Estimates, from a fitted model

compound | ML-estimated band gap E_g [eV]
Tl2Hg2.6Mg0.4S4: 2.0
N1.5C0.5 (No. 194): 3.9
P0.5Sb0.5: 0.8
BaCu2GeTe4: 0.9
InHg4As5.44Br0.56: 0.62
NaZn2BCl2O3: 6.2
La2MoN4: 1.9
AsMgSbO5: 3.9
P2PdS6 (No. 12): 1.7
Be9Cd6As6P4: 1.2
HgGa2Te4: 1.3
BiS0.1Se0.9I (No. 62): 1.3
Nd2CoS4 (No. 227): 1.4
FeMgS3O8: 3.4
K4Cl2O: 3.3
Bi2SnS3: 0.54
Ca3V2(SO4)4: 2.8
Cs8BSeN3: 1.5
LuBiSe3 (No. 63): 0.60
Ga0.46Al0.54As0.76Sb0.24 (No. 216): 1.6
Hg3N2: 0.9
YbTa3O9: 3.8
Co0.02Cu0.98O: 1.5
InN0.4P0.6: 0.71